Estimates, from a fitted model

Columns: ML-estimated Debye temperature Θ_D [K]; ML-estimated shear modulus [GPa]; ML-estimated Young's modulus [GPa]; ML-estimated atomic volume [Å³]
AgGe2O3 310, 29, 74, 14.59
Ba0.42Ni4Sb5.63Sn6.37 270, 45, 114, 22.6
Nb3Te15P4RuPt3 160, 17, 43.3, 26.7
BaP 220, 20, 51, 33.2
RbAs2 160, 8, 21.2, 33.4
PrRu4Ge12 350, 68, 171, 17.19
Al5YSi 460, 44, 113, 18.47
Ir0.58Rh0.36S0.12Se1.88 [#205] 240, 46, 118, 18.40